{"compound": "CrV7Si3BO16", "space_group": "R3m", "system": "temperature: 300", "method": "ML-r2SCAN", "isotope-pure κph at T = 300 K, averaged over directions (BTE, r2SCAN) [W/(m·K)]": 14.1}
{"compound": "NaNbCoCuAsO₈", "space_group": "P1̄", "system": "at a temperature of 300 K", "method": "ML-r2SCAN+U", "isotopically pure κph [W/(m·K)]": 2.97}
{"compound": "RbRaAs", "space_group": "F4̄3m", "system": "temperature: 300", "method": "ML-r2SCAN", "isotope-pure κph at T = 300 K, averaged over directions (BTE, r2SCAN) [W/(m·K)]": 1.59}
{"compound": "Ca₂AsN₃", "space_group": "Imm2", "system": "temperature: 300", "method": "ML-r2SCAN", "isotope-pure κph at T = 300 K, averaged over directions (BTE, r2SCAN) [W/(m·K)]": 9.9}
{"compound": "TiMnRhSi", "space_group": "F4̄3m", "system": "at a temperature of 300 K", "method": "ML-r2SCAN", "isotopically pure κph [W/(m·K)]": 27.8}
{"compound": "CuTiPS₅", "space_group": "P1̄", "method": "ML-r2SCAN+rVV10", "isotope-pure κph at T = 300 K, averaged over directions (BTE, r2SCAN) [W/(m·K)]": 2.59}
{"compound": "N", "space_group": "R3̄m", "method": "ML-r2SCAN+rVV10", "isotope-pure κph at T = 300 K, averaged over directions (BTE, r2SCAN) [W/(m·K)]": 7.7}
{"compound": "AlO", "space_group": "Immm", "system": "at a temperature of 300 K", "method": "ML-r2SCAN", "isotopically pure κph [W/(m·K)]": 41}
{"compound": "C₁₁H₁₄O₅", "space_group": "P2₁", "system": "at a temperature of 300 K", "method": "ML-r2SCAN", "isotopically pure κph [W/(m·K)]": 1.18}
{"compound": "ordered Sn₀.₂₅Ge₀.₅Si₀.₂₅", "space_group": "I4̄2d", "method": "ML-r2SCAN", "isotope-pure κph at T = 300 K, averaged over directions (BTE, r2SCAN) [W/(m·K)]": 34}
{"compound": "Sc₂ZnCr₁₀Bi₄O₄₀", "space_group": "P1̄", "method": "ML-r2SCAN", "isotope-pure κph at T = 300 K, averaged over directions (BTE, r2SCAN) [W/(m·K)]": 0.91}
{"compound": "AlO₂", "space_group": "C2/m", "system": "at a temperature of 300 K", "method": "ML-r2SCAN", "isotopically pure κph [W/(m·K)]": 51}